Machine-learning estimates, not calculations

1. ferroelectric orthorhombic HfO2, nearest-neighbor Si_Hf–W_Hf pair: surrogate DFT-HSE06 (remark: shallow levels aren't counted) ε(3-/4-) − Ev 5.34 eV